Neural-network predictions for known or invented materials (not simulated directly).

compound, space group, system, functional, remark, result
Cs4CdZnSn2, C2/m, -, ML-DFT (r2SCAN), -, modulus of rigidity (G) 5.5 GPa
Ba13YZr3Ge4N19, P6_3mc, -, ML-DFT (r2SCAN), without LO-TO splitting, top zone-centre optical mode 757 1/cm
ScAg5Mo2W2O16, Fdd2, -, ML-DFT (r2SCAN), -, electronic dielectric constant 4.56
LiMg4YF12, P2_1, -, ML-DFT (r2SCAN), -, bulk elastic modulus 85 GPa
Sc33Ge2Si13, Pmmn, "neutral Sc vacancy (V_{Sc}), scandium chemical potential at its upper limit", ML-DFT (r2SCAN), -, energy of formation 0.44 eV
K3ScY2S6, C2/m, -, ML-r2SCAN+rVV10, -, m_e* 0.67 m₀
Si8Sn8PdPt7, Pnma, (210) slab, an ML model of the study of adsorption in HSE06 (starting from r2SCAN+rVV10's structures), -, HSE06-calculated sulfur adsorption energy ΔE_S -0.97 eV
Na3SrGa3Se8, P2_1, -, ML-r2SCAN+rVV10, -, estimated bandgap energy 1.97 eV
glassy Bi0.64Ti0.27Al0.09O1.635, -, -, ML-r2SCAN with HSE06's shift, a learned potential made the glass; this method failed a lab check, estimated optical band gap E_g from the Tauc plot 3.49 eV
RbAs2Te4, P-1, (001) slab, ML-r2SCAN+rVV10, -, surface energy γ 0.22 J/m2
cadmium diphosphide (CdP2), P4_32_12, O dopant on a P site (O_{P}), ML-DD-RSH-CAM, further charges may be stable, (+1/0) level relative to the valence band maximum 1.18 eV
ZnCuSnO(PO4)2, Pnma, -, ML-r2SCAN+U, -, m_e* 8.9 m₀
AcMn2Si2B, P4/mmm, -, ML-DFT (r2SCAN), -, free-carrier plasma frequency 2.51 eV
Ni2ZrPt, I4/mmm, (100) slab, ML-DFT (r2SCAN), -, workfunction 4.31 eV
glassy La0.86Hf0.14O1.57, -, -, ML-r2SCAN with HSE06's shift, a learned potential made the glass; this method failed a lab check, estimated optical band gap E_g from the Tauc plot 5.00 eV
C4H6FO6Tb, C2/m, -, ML-hybrid DFT (HSE06), 4f levels left out, estimated bandgap energy 6.55 eV
NaSc2Se3, P-3m1, -, ML-DFT (r2SCAN), -, estimated bandgap energy 0.00 eV
glassy Si0.76Ti0.24O2, -, -, ML-r2SCAN with HSE06's shift, a learned potential made the glass; this method failed a lab check, estimated optical band gap E_g from the Tauc plot 4.94 eV
MnV2Co2O8, Cm, -, ML-hybrid DFT (HSE06), -, formation enthalpy -2.08 eV atom⁻¹
Ca2Cu2Sn, C2/c, -, ML-DFT (r2SCAN), -, formation enthalpy -0.39 eV atom⁻¹
HgY4O6, Cmcm, -, ML-DFT (r2SCAN), -, bulk elastic modulus 119 GPa
C36H36Fe2O2S2Mg, P1, -, ML-r2SCAN+rVV10, -, m_e* 12.9 m₀
MgCd2ZnTe4, I-4, Li dopant on a Mg site (Li_{Mg}), ML-DD-RSH-CAM, further charges may be stable, (0/−1) level relative to the valence band maximum 0.15 eV
amorphous Si78Sr12Y10 oxide, -, -, ML-DFT (r2SCAN), a learned potential made the glass, formation energy per atom -3.06 eV atom⁻¹
crystalline VInC2/a-HfSiO4 interface, -, -, ML-DFT (r2SCAN), a learned potential made the glass; this method failed a lab check, metal gate effective work function 4.20 eV
junction between Al0.5625Ga0.4375As0.75P0.25 and GaAs0.125P0.875 on a (001) GaAs substrate, -, -, ML-HSE06 + SOC, this method failed a lab check, hole barrier from the first layer into the second layer -0.17 eV
SrPtCu2, Pm, (11-1) slab, ML-r2SCAN+rVV10, -, workfunction 3.32 eV
RbVF3, P63cm, -, ML-r2SCAN+U, -, estimated bandgap energy 3.00 eV
K2Pt3SnSe6, R-3m, -, ML-r2SCAN+rVV10, -, bulk elastic modulus 32.8 GPa
calcium metatantalate (CaTa2O6), C2/c, (201) slab, ML-DFT (r2SCAN), -, ionization energy 7.26 eV
glassy Ta0.53Nb0.25La0.22O2.28, -, -, ML-r2SCAN with HSE06's shift, a learned potential made the glass; this method failed a lab check, estimated optical band gap E_g from the Tauc plot 4.54 eV
Cs9K3Pb2Se8, P6_3mc, -, ML-DFT (r2SCAN), -, modulus of rigidity (G) 6.4 GPa